Estimates for ideal, clean interfaces

{"formula": "Fm-3m RbBr(100) on P21/m TiS3(001)", "xc": "ML-estimated r²SCAN+rVV10", "work of separation per unit area [J/m2]": 0.25}
{"formula": "AgAlTe2(110) (I-42d)/KCl(110) (Fm-3m) stack", "xc": "ML-estimated r²SCAN+rVV10", "work of separation per unit area [J/m2]": 0.53}
{"formula": "CaSnO3(100) (Pnma)/Si(100) (Fd-3m) stack", "xc": "ML-estimated r²SCAN+rVV10", "work of separation per unit area [J/m2]": 2.33}
{"formula": "CuAu(110) (P4/mmm)/Ti2N(110) (P42/mnm) stack", "xc": "ML-estimated r²SCAN+rVV10", "work of separation per unit area [J/m2]": 3.64}
{"formula": "BiOF(001) (P4/nmm)/CaMoO4(001) (I41/a) stack", "xc": "ML-estimated r²SCAN+rVV10", "work of separation per unit area [J/m2]": 0.74}
{"formula": "LaRh2(110) (Fd-3m)/CuInS2(110) (I-42d) stack", "xc": "ML-estimated r²SCAN+rVV10", "remark": "this method failed a lab check: work of separation", "work of separation per unit area [J/m2]": 2.16}
{"formula": "Os(10-11) (P63/mmc)/Ru5Si3(010) (Pbam) stack", "xc": "ML-estimated r²SCAN+rVV10", "work of separation per unit area [J/m2]": 5.25}
{"formula": "Co2MnSi(110) (Fm-3m)/NiSb(0001) (P63/mmc) stack", "xc": "ML-estimated r²SCAN+rVV10", "work of separation per unit area [J/m2]": 3.36}
{"formula": "PaN(100) (Fm-3m)/CuAu(110) (P4/mmm) stack", "xc": "ML-estimated r²SCAN+rVV10", "work of separation per unit area [J/m2]": 2.64}
{"formula": "Fddd TiSi2(010) on F-43m ZnSe(100)", "xc": "ML-estimated r²SCAN+rVV10", "remark": "this method failed a lab check: work of separation", "work of separation per unit area [J/m2]": 1.01}
{"formula": "Ti5Si3(0001) (P63/mcm)/MgAl2Se4(0001) (R-3m) stack", "xc": "ML-estimated r²SCAN+rVV10", "remark": "this method failed a lab check: work of separation", "work of separation per unit area [J/m2]": 0.73}
{"formula": "Pm-3m TmTl(100) on Fm-3m Al(111)", "xc": "ML-estimated r²SCAN+rVV10", "work of separation per unit area [J/m2]": 2.27}
{"formula": "Cu(100) (Fm-3m)/AuSn4(010) (Ccce) stack", "xc": "ML-estimated r²SCAN+rVV10", "work of separation per unit area [J/m2]": 2}
{"formula": "I4/mcm Ta5Si3(110) on Im-3m Ir3Ge7(110)", "xc": "ML-estimated r²SCAN+rVV10", "work of separation per unit area [J/m2]": 3.79}
{"formula": "V3Ge(100) (Pm-3n)/V3S(100) (I-42m) stack", "xc": "ML-estimated r²SCAN+rVV10", "work of separation per unit area [J/m2]": 4.41}
{"formula": "Pm-3m YPd3(100) on I4/mmm MoSi2(001)", "xc": "ML-estimated r²SCAN+rVV10", "work of separation per unit area [J/m2]": 4.09}
{"formula": "Ta2C(01−12)/Ca(001) interface", "xc": "ML-estimated r²SCAN+rVV10", "remark": "this method has passed no lab check, and failed one on pairs that react", "interface separation energy [J/m2]": 2.14}
{"formula": "Zr(0001) on MoSi-ended Mo3Si(001) (A15 structure)", "xc": "ML-estimated r²SCAN+rVV10", "remark": "this method has passed no lab check, and failed one on pairs that react", "interface separation energy [J/m2]": 4.01}
{"formula": "FeAs2(010) (Pnnm)/SnO2(100) (P42/mnm) stack", "xc": "ML-estimated r²SCAN+rVV10", "work of separation per unit area [J/m2]": 1.11}
{"formula": "Pd5B2(201) (C2/c)/PtCoO2(11-20) (R-3m) stack", "xc": "ML-estimated r²SCAN+rVV10", "work of separation per unit area [J/m2]": 2.46}
{"formula": "Sc5Ge3(10-10) (P63/mcm)/La(0001) (P63/mmc) stack", "xc": "ML-estimated r²SCAN+rVV10", "work of separation per unit area [J/m2]": 2.13}
{"formula": "ZrC(110)/Pt(001) interface", "xc": "ML-estimated r²SCAN+rVV10", "remark": "this method has passed no lab check, and failed one on pairs that react", "interface separation energy [J/m2]": 4.92}
{"formula": "TaNi3(001) (Pmmn)/PrNbO4(22-1) (C2/c) stack", "xc": "ML-estimated r²SCAN+rVV10", "remark": "this method failed a lab check: work of separation", "work of separation per unit area [J/m2]": 1.7}
{"formula": "I4/m Nb5Se4(110) on P4/mmm NbRu(101)", "xc": "ML-estimated r²SCAN+rVV10", "work of separation per unit area [J/m2]": 2.33}
{"formula": "Fm-3m Au(110) on P-62m Pt2Ge(10-11)", "xc": "ML-estimated r²SCAN+rVV10", "work of separation per unit area [J/m2]": 2.46}
{"formula": "HfS2(0001) (P-3m1)/SiS2(100) (Ibam) stack", "xc": "ML-estimated r²SCAN+rVV10", "work of separation per unit area [J/m2]": 0.16}
{"formula": "C(0001) (P63/mmc)/CoSi(100) (P213) stack", "xc": "ML-estimated r²SCAN+rVV10", "work of separation per unit area [J/m2]": 0.35}
{"formula": "ScB2(0001) (P6/mmm)/CaAgAs(10-10) (P-62m) stack", "xc": "ML-estimated r²SCAN+rVV10", "remark": "this method failed a lab check: work of separation", "work of separation per unit area [J/m2]": 2.76}
{"formula": "Pm-3m LaPb3(100) on Fm-3m NdSb(100)", "xc": "ML-estimated r²SCAN+rVV10", "work of separation per unit area [J/m2]": 0.97}
{"formula": "HfSi2(001) (Cmcm)/K2S3(010) (Cmc21) stack", "xc": "ML-estimated r²SCAN+rVV10", "remark": "this method failed a lab check: work of separation", "work of separation per unit area [J/m2]": 1.57}
{"formula": "C(110) (Fd-3m)/Ba2ZrO4(110) (I4/mmm) stack", "xc": "ML-estimated r²SCAN+rVV10", "work of separation per unit area [J/m2]": 1.49}
{"formula": "SrSnO3(001)/Pb(001) interface", "xc": "ML-estimated r²SCAN+rVV10", "remark": "this method failed a lab check: a work of adhesion's change between two substrates", "interface separation energy [J/m2]": 0.81}